ML estimates for possibly hypothetical materials.

| compound | functional | remark | mass density (ρ) [g cm⁻³] |
|---|---|---|---|
| melt-quenched amorphous Al₀.₉₄Zn₀.₀₆Ox | ML-r2SCAN+rVV10 | a learned potential made the glass | 3.3 |
| amorphous Si71B14Zr15 oxynitride with 40% N | ML-r2SCAN+rVV10 | a learned potential made the glass | 3.0 |
| melt-quenched amorphous indium tin oxide (Sn/(In+Sn) = 0.49) | ML-r2SCAN+rVV10 | a learned potential made the glass | 6.7 |
| a-Co₀.₈₆Zr₀.₀₉B₀.₀₅ | ML-r2SCAN meta-GGA | a learned potential made the glass | 8.5 |
| melt-quenched amorphous Ti₀.₆₉Zr₀.₁₉Mg₀.₁₂O₁.₈₈ | ML-r2SCAN+rVV10 | a learned potential made the glass | 4.2 |
| melt-quenched amorphous As₀.₃₅S₀.₃₁Te₀.₂₆Si₀.₀₈ | ML-r2SCAN+rVV10 | a learned potential made the glass | 4.0 |
| amorphous B61Mg39 oxynitride with 32% N | ML-r2SCAN+rVV10 | a learned potential made the glass | 2.4 |
| melt-quenched amorphous La₀.₈₅Si₀.₁₅Ox | ML-r2SCAN+rVV10 | a learned potential made the glass | 5.9 |
| melt-quenched amorphous Mg₀.₅₇Al₀.₄₃O₁.₂₁ | ML-r2SCAN+rVV10 | a learned potential made the glass | 3.0 |
| melt-quenched amorphous Ge₀.₅₂Se₀.₃₄Sb₀.₁₄ | ML-r2SCAN+rVV10 | a learned potential made the glass | 5.1 |
| melt-quenched amorphous tin zinc oxide (Sn₀.₈₂Zn₀.₁₈O₁.₈₂) | ML-r2SCAN+rVV10 | a learned potential made the glass | 6.5 |
| melt-quenched amorphous Si₀.₇Mg₀.₂₅Sn₀.₀₅O₁.₇₅ | ML-r2SCAN+rVV10 | a learned potential made the glass | 2.7 |
| melt-quenched amorphous Si₀.₅Zn₀.₅O₁.₅ | ML-r2SCAN+rVV10 | a learned potential made the glass | 3.6 |
| melt-quenched amorphous antimony-selenium (70 at.% Sb and 30 at.% Se) | ML-r2SCAN+rVV10 | a learned potential made the glass | 5.8 |
| amorphous S62Ta38 oxide | ML-r2SCAN+rVV10 | a learned potential made the glass | 4.6 |
| melt-quenched amorphous Sn₀.₈₂La₀.₁₈Ox | ML-r2SCAN+rVV10 | a learned potential made the glass | 6.5 |
| melt-quenched amorphous aluminum silicon zirconium oxynitride (Al₀.₅₂Si₀.₄₂Zr₀.₀₆O₁.₀₀₁N₀.₄₉₃) | ML-r2SCAN+rVV10 | a learned potential made the glass | 3.1 |
| amorphous Si96Nb4 oxynitride with 70% N | ML-r2SCAN+rVV10 | a learned potential made the glass | 3.0 |
| melt-quenched amorphous Hf₀.₈₃Ga₀.₀₉Sn₀.₀₄In₀.₀₄Ox | ML-r2SCAN+rVV10 | a learned potential made the glass | 9.0 |
| a-Co₀.₄₁W₀.₂₈B₀.₂₃Zr₀.₀₈ | ML-r2SCAN meta-GGA | a learned potential made the glass | 12.0 |
| melt-quenched amorphous Se₀.₅₅Hf₀.₃₃As₀.₁₂ | ML-r2SCAN+rVV10 | a learned potential made the glass | 8.0 |
| melt-quenched amorphous Te₀.₆₈Ag₀.₁₇Sb₀.₁₂Ge₀.₀₃ | ML-r2SCAN+rVV10 | a learned potential made the glass | 6.4 |
| amorphous Si54Zn26Se20 oxide | ML-r2SCAN+rVV10 | a learned potential made the glass | 3.2 |
| melt-quenched amorphous indium zinc oxide (Zn/(In+Zn) = 0.27) | ML-r2SCAN+rVV10 | a learned potential made the glass | 6.6 |
| melt-quenched amorphous Zn₀.₇₈Hf₀.₂₂Ox | ML-r2SCAN+rVV10 | a learned potential made the glass | 6.7 |
| amorphous Y72Pb28 oxide | ML-r2SCAN+rVV10 | a learned potential made the glass | 6.2 |
| melt-quenched amorphous Ba₀.₆₅Ta₀.₂₈Ti₀.₀₇O₁.₄₉ | ML-r2SCAN+rVV10 | a learned potential made the glass | 6.0 |
| melt-quenched amorphous Se₀.₃₆Sb₀.₃₅Te₀.₂₂Ag₀.₀₇ | ML-r2SCAN+rVV10 | a learned potential made the glass | 5.7 |
| a-Ni₀.₇₉P₀.₂₁ | ML-r2SCAN meta-GGA | a learned potential made the glass | 8.2 |
| melt-quenched amorphous La₀.₅₃Nb₀.₄₇O₁.₉₇ | ML-r2SCAN+rVV10 | a learned potential made the glass | 5.6 |
| melt-quenched amorphous Y₀.₅W₀.₅O₂.₂₅ | ML-r2SCAN+rVV10 | a learned potential made the glass | 5.9 |
| melt-quenched amorphous Ge₀.₅₁Zn₀.₃Sn₀.₁₉O₁.₇ | ML-r2SCAN+rVV10 | a learned potential made the glass | 5.1 |